SrI2Cl4 (Imma)
functional: ML-HSEsol
predicted energy gap: 2.4 eV

Cd16O3S13 (P-4m2)
functional: ML-GW (G0W0 from r²SCAN)
predicted energy gap: 1.7 eV

Ir12ScCa3O32 (C2/m)
functional: ML-HSE06
predicted energy gap: 0.0 eV

Hf14Zr2In4N13 (P212121)
functional: ML-HSE06
predicted energy gap: 0.0 eV

Ir2NiO6 (P4_2/mnm)
functional: ML-HSE06
predicted energy gap: 0.1 eV

Au4Rh4La7C4Br (P4/mmm)
functional: ML-HSE06
predicted energy gap: 0.0 eV

TaMnLaSrO6 (P2_1)
functional: ML-HSE06
predicted energy gap: 4.1 eV

Tl2Al2HfGeO8 (Pna2_1)
functional: ML-HSE06
predicted energy gap: 4.5 eV

SnLa2SrO6 (R3)
functional: ML-HSE06
predicted energy gap: 5.1 eV

Ra2CaH2S2 (I4/mmm)
functional: ML-HSE06
predicted energy gap: 3.6 eV

Ac2GdLu3Te3O18 (I4/m)
functional: ML-HSE06
predicted energy gap: 4.6 eV

Sr3As4 (P4/mmm)
functional: ML-G0W0 with spin-orbit coupling
predicted energy gap: 1.1 eV

CsKTiO3 (Cmcm)
functional: ML-HSE06
predicted energy gap: 5.1 eV

Zn8TeO2S5 (P1)
functional: ML-DD-r²SCANH with spin-orbit coupling
predicted energy gap: 2.6 eV

AlBe2AgTe4 (I-42m)
functional: ML-HSE06
predicted energy gap: 2.4 eV

Hg2Cu3In3Ba3Se15 (P23)
functional: ML-HSEsol
predicted energy gap: 1.4 eV

SnMoO3 (R3m)
functional: ML-HSE06
predicted energy gap: 0.8 eV

SnNiMgO4 (P4_122)
functional: ML-HSE06
predicted energy gap: 3.6 eV

C18H18N4O4 (P-1)
functional: ML-HSE06
predicted energy gap: 3.3 eV

SnMg2B4C5 (P2)
functional: ML-HSE06
predicted energy gap: 1.3 eV

Fr2B3SbPbO8 (P-1)
functional: ML-DD-r²SCANH with spin-orbit coupling
predicted energy gap: 5.5 eV

Lu2CdO4 (Fd-3m)
functional: ML-HSEsol
predicted energy gap: 3.8 eV

ZnSiMoO6 (Pbcn)
functional: ML-HSE06
predicted energy gap: 3.7 eV

VSbP2O8 (P-3)
functional: ML-HSE06
predicted energy gap: 2.9 eV